# Approximate values from a learned model for real and hypothetical materials

Formula & Symmetry & System & Functional & Remark & Result \\
\hline
monoclinic InGa7P8 & Cm, No. 8 & T = 300 K & ML-r2SCAN meta-GGA & - & lattice thermal conductivity 55 W/(m K) \\
orthorhombic Rb2ZnH4 & Pnma, No. 62 & Fe at the Zn position (Fe_Zn) & ML-HSE06 hybrid DFT & further charges may be stable & transition level below conduction band (0/-1) 0.96 eV \\